Formula & Space group & Method & Plasma frequency [eV] \\
\hline
Sc5Bi4Se & I4/m & ML-r²SCAN+rVV10 & 2.98 \\
Bi$_3$Mg$_4$Pd & P4/mmm, tetragonal & ML-r2SCAN & 6.14 \\